Predictions of a model fitted to DFT for known or invented materials:

[ML-r2SCAN+rVV10] AgSbH2Cl8 [C2/m]: mean electron mass = 1.37 m_e
[ML-r2SCAN+rVV10 with HSE06 band edges] monolayer SnSe in contact with Tl(0001) (remark: this method failed a lab check): electron barrier = 0.46 eV
[ML-r2SCAN+rVV10] orthorhombic IrThSe3 [Pnma, No. 62], (001) facet: surface energy = 0.88 J/m2
[ML-r2SCAN+U] trigonal As2V3O8 [P31c, No. 159]: shear modulus = 31.9 GPa
[ML-DFT (r2SCAN)] CdAl4B7 [P-3m1]: shear modulus = 75 GPa
[ML-r2SCAN+rVV10 with HSE06 band edges] monolayer WSSe (Se side down) in contact with VTe2 (remark: this method failed a lab check): electron barrier = 1.49 eV
[ML-r2SCAN+U] monoclinic FeCdF5 [P2_1/c, No. 14], neutral missing Cd atom (v_Cd), Cd-rich regime: defect formation energy = 8.83 eV
[ML-r2SCAN+rVV10 with HSE06 band edges] Ca3BiN(110) with a BaCu2S2(100) overlayer, coincidence cell 3: valence offset (film less substrate) = -1.46 eV
[ML-DFT (r2SCAN)] rhombohedral SnCdSb2 [R32, No. 155]: shear modulus = 16.1 GPa
[ML-r2SCANh] triclinic AlLu3Y2La2O12 [P1, No. 1]: energy of formation = -3.77 eV/atom
[ML-r2SCAN+rVV10] orthorhombic ordered SnTe0.25S0.75 [Pmn2_1, No. 31]: mean electron mass = 0.35 m_e
[ML-DFT (r2SCAN)] amorphous Zr86Bi14 oxynitride with 42% N (remark: a learned potential made the glass): static dielectric constant = 29.7
[ML-DFT (r2SCAN)] cubic AgMgLiSi [F-43m, No. 216], (210) facet: adsorption energy of S by r2SCAN = -1.87 eV
[ML-DFT (r2SCAN)] Ru3UB2 [Pma2], (011) surface: surface energy = 2.54 J/m2
[ML-r2SCAN+U] monoclinic MnLaSrSbO6 [P2_1/m, No. 11]: mean electron mass = 0.52 m_e
[ML-DFT (r2SCAN)] amorphous SiO2/HfO2 with an oxide layer of 50% Ce and 50% Nb (remark: a learned potential made the glass; this method failed a lab check; the HfO2 is largely crystalline): threshold shift = -0.437 V